# Neural-network predictions for known or invented materials

* B impurity in Ni at T = 800 K: ML-r2SCAN meta-GGA free energy of segregation to grain boundaries -1.59 eV
* Ru in Co at 550 K: ML-r2SCAN meta-GGA free energy of segregation to grain boundaries -0.23 eV
* Sn impurity in Ag at T = 450 K: ML-r2SCAN meta-GGA free energy of segregation to grain boundaries -0.16 eV
* Tl impurity in Ag at T = 450 K: ML-r2SCAN meta-GGA free energy of segregation to grain boundaries -0.27 eV
* Hg impurity in Rh at T = 700 K: ML-r2SCAN meta-GGA free energy of segregation to grain boundaries -0.70 eV
* Ge impurity in Cu at T = 550 K: ML-r2SCAN meta-GGA free energy of segregation to grain boundaries -0.39 eV
* Tl impurity in Pt at T = 600 K: ML-r2SCAN meta-GGA free energy of segregation to grain boundaries -0.45 eV
* Cr impurity in Ir at T = 650 K: ML-r2SCAN meta-GGA free energy of segregation to grain boundaries -0.11 eV
* Ca impurity in Ni at T = 450 K: ML-r2SCAN meta-GGA free energy of segregation to grain boundaries -1.64 eV
* C impurity in W at T = 550 K: ML-r2SCAN meta-GGA free energy of segregation to grain boundaries -2.85 eV
* Be impurity in Cu at T = 750 K: ML-r2SCAN meta-GGA free energy of segregation to grain boundaries -0.40 eV
* Re impurity in Ni at T = 400 K: ML-r2SCAN meta-GGA free energy of segregation to grain boundaries -0.16 eV
* Bi impurity in Ag at T = 450 K: ML-r2SCAN meta-GGA free energy of segregation to grain boundaries -0.36 eV
* C impurity in Al at T = 650 K: ML-r2SCAN meta-GGA free energy of segregation to grain boundaries -0.47 eV
* N impurity in Cu at T = 800 K: ML-r2SCAN meta-GGA free energy of segregation to grain boundaries -0.57 eV
* Ca in Ir at 800 K: ML-r2SCAN meta-GGA free energy of segregation to grain boundaries -1.47 eV